1. NaLiPbF6 (space group P1, #1): ML-r²SCAN (remark: without LO-TO splitting) highest Γ-point phonon frequency 540 cm-1
2. CaSn(AsO4)2 (space group C2/m, #12): ML-HSE06 (remark: without LO-TO splitting) highest Γ-point phonon frequency 968 cm-1
3. BeNb2O6 (space group Pnma, #62): ML-r²SCAN (remark: without LO-TO splitting) highest Γ-point phonon frequency 1005 cm-1
4. Y2OS2 (space group Cmc21, #36): ML-r²SCAN (remark: without LO-TO splitting) highest Γ-point phonon frequency 505 cm-1
5. Zn4O3S (space group Pmn21, #31): ML-r²SCAN (remark: without LO-TO splitting) highest Γ-point phonon frequency 527 cm-1
6. BaAgVS4 (space group P21/m, #11): ML-r²SCAN+rVV10 (remark: without LO-TO splitting) highest Γ-point phonon frequency 491 cm-1
7. SnV4O12 (space group C2): ML-r²SCAN (remark: without LO-TO splitting) highest Γ-point phonon frequency 1046 cm-1
8. Cs3MoO3(PO4) (space group C2/m, #12): ML-r²SCAN (remark: without LO-TO splitting) highest Γ-point phonon frequency 1107 cm-1
9. S3FeO8 (space group P63mc): ML-r²SCAN+U (remark: without LO-TO splitting) highest Γ-point phonon frequency 1242 cm-1
10. Ni27Cu5Ge31B2 (space group Pm, #6): ML-r²SCAN (remark: without LO-TO splitting) highest Γ-point phonon frequency 454 cm-1
11. Bi2MnSnO6 (space group R3, #146): ML-r²SCAN+U (remark: without LO-TO splitting) highest Γ-point phonon frequency 620 cm-1
12. ZnCrF5 (space group C2/c): ML-r²SCAN+U+rVV10 (remark: without LO-TO splitting) highest Γ-point phonon frequency 661 cm-1
13. Li2Al2CrVO8 (space group Cm): ML-r²SCAN+U (remark: without LO-TO splitting) highest Γ-point phonon frequency 811 cm-1
14. Zr4Mo7SeO32 (space group P1, #1): ML-r²SCAN (remark: without LO-TO splitting) highest Γ-point phonon frequency 1047 cm-1
15. Ba3Mg2Sr4 (space group C2/m, #12): ML-r²SCAN+rVV10 (remark: without LO-TO splitting) highest Γ-point phonon frequency 167 cm-1
16. La2O3 (space group Ia-3, #206): ML-r²SCAN (remark: without LO-TO splitting) highest Γ-point phonon frequency 513 cm-1
17. Ca2V2O7 (space group C2/m): ML-HSE06 (remark: without LO-TO splitting) highest Γ-point phonon frequency 974 cm-1
18. Lu3AuO6 (space group P-1): ML-r²SCANh (remark: without LO-TO splitting) highest Γ-point phonon frequency 679 cm-1
19. Y3MnO6 (space group R-3): ML-r²SCAN+U (remark: without LO-TO splitting) highest Γ-point phonon frequency 627 cm-1
20. SrPuO4 (space group Pbcn, #60): ML-r²SCAN (remark: without LO-TO splitting) highest Γ-point phonon frequency 735 cm-1
21. CaMg5Nb2O2N6 (space group Pm, #6): ML-r²SCAN (remark: without LO-TO splitting) highest Γ-point phonon frequency 779 cm-1
22. Cs2LiNdCl6 (space group Fm-3m, #225): ML-r²SCAN+rVV10 (remark: without LO-TO splitting) highest Γ-point phonon frequency 299 cm-1
23. La7ReIr2 (space group I4/mcm): ML-r²SCAN (remark: without LO-TO splitting) highest Γ-point phonon frequency 148 cm-1
24. Ba2GaO3 (space group P63mc, #186): ML-r²SCAN (remark: without LO-TO splitting) highest Γ-point phonon frequency 642 cm-1
25. Ac(SiN2)F (space group Cmcm, #63): ML-r²SCAN (remark: without LO-TO splitting) highest Γ-point phonon frequency 995 cm-1
26. K2RaMnV2O8 (space group P-3m1, #164): ML-r²SCAN+U (remark: without LO-TO splitting) highest Γ-point phonon frequency 921 cm-1
27. Li7USe6 (space group R3, #146): ML-r²SCAN (remark: without LO-TO splitting) highest Γ-point phonon frequency 375 cm-1
28. Sr2(BO3)Br (space group P321, #150): ML-r²SCAN (remark: without LO-TO splitting) highest Γ-point phonon frequency 1277 cm-1
29. BaAl2Ge (space group Amm2, #38): ML-r²SCAN (remark: without LO-TO splitting) highest Γ-point phonon frequency 336 cm-1
30. Mg3SnO5 (space group Cmcm, #63): ML-r²SCAN (remark: without LO-TO splitting) highest Γ-point phonon frequency 716 cm-1
31. K2ZrTe3 (space group C2/m): ML-r²SCAN (remark: without LO-TO splitting) highest Γ-point phonon frequency 189 cm-1
32. RbCdF3 (space group Pm-3m, #221): ML-r²SCAN (remark: without LO-TO splitting) highest Γ-point phonon frequency 404 cm-1